Estimated by a model fitted to DFT

ML-predicted r²SCAN+rVV10 gives Pnma Pt3Ge2(101) covered by Cmce Ga(100) a work of interfacial separation of 2.02 J/m2. ML-predicted r²SCAN+rVV10 predicts that Fddd RuGa2(001) covered by Cmc21 Mg2PN3(100) has a work of interfacial separation of 1.22 J/m2. ML-predicted r²SCAN+rVV10 predicts that P-6m2 TaN(11-20) on P-4m2 AlGaAs2(100) [zincblende (110)] (remark: this method failed a lab check: work of separation) has a work of interfacial separation of 1.86 J/m2. ML-predicted r²SCAN+rVV10 predicts that Zr(0001) on Y-ended aluminium diboride-structured YB2(11−21) (remark: this method has passed no lab check, and failed one on pairs that react) has a work of separation (WoS) of 2.49 J/m2. ML-predicted r²SCAN+rVV10 gives Fm-3m Ca(111) covered by Pm-3m LaPb3(111) a work of interfacial separation of 1.42 J/m2. ML-predicted r²SCAN+rVV10 predicts that F-43m InP(110) covered by I4/mmm In(101) (remark: this method failed a lab check: work of separation) has a work of interfacial separation of 0.82 J/m2. ML-predicted r²SCAN+rVV10 predicts that Fm-3m TaC(100) on P-6m2 GaSe(0001) (remark: this method failed a lab check: work of separation) has a work of interfacial separation of 0.59 J/m2. ML-predicted r²SCAN+rVV10 gives Cmc21 HfGeTe4(010) on P63/mmc GaS(0001) a work of interfacial separation of 0.15 J/m2.